All results below come from a machine-learned surrogate that estimates what the named method would give; none is a calculation or measurement. Some random noise has been added.

The ML-predicted r2SCAN number for the bulk-to-interface segregation energy of the Rh2P/SiGe(110) heterointerface hosting a single Na interstitial (remark: an idealized interface) is -1.09 eV.
Property: segregation energy (minimum dopant energy over interface sites minus its energy within the semiconductor); system: the Pd/Si(110) interface with B on a host lattice site (remark: an idealized interface); ML-predicted r2SCAN value: -1.44 eV.
The ML-predicted r2SCAN number for the segregation energy per dopant atom of a single Nb interstitial at the TiN/Ge(110) interface (remark: an idealized interface) is about -3.1 eV.
Here the solute segregation energy (energy with the dopant at its preferred interface site less that with it in the semiconductor) for the VGe2/SiGe(001) heterointerface hosting As on a host lattice site (remark: an idealized interface) is given by ML-predicted r2SCAN as about -0.89 eV.
Note on Be at a site normally held by Si located at the SiGe(110)/TaB2 boundary (remark: an idealized interface): best-site segregation energy with ML-predicted r2SCAN is -1.26 eV.
We report the ML-predicted r2SCAN best-site segregation energy (interface minus semiconductor interior) for Hf at an interstitial site placed at the CuAl (relaxed from COD 9017528)-on-Si(001) interface (remark: an idealized interface) as -2.54 eV.
For Sc at an interstitial site at the junction of Y3Si5 (AlB2 type with ordered vacancies) and Ge(111) (remark: an idealized interface), we find the ML-predicted r2SCAN dopant segregation energy to be -0.6 eV.
Our ML-predicted r2SCAN estimate of the segregation energy (negative when the best interface site is more stable than a site inside the semiconductor) for the Co_i defect in the interfacial region of CuAl/SiGe(110) (remark: an idealized interface) is -2.4 eV.
Estimated dopant segregation energy (best interface site relative to the semiconductor interior, negative if the interface is preferred) for Se occupying one Ge site at the Ge(001) face beneath a layer of ZrGe2 (C49) (remark: an idealized interface) (ML-predicted r2SCAN): about -3.09 eV.
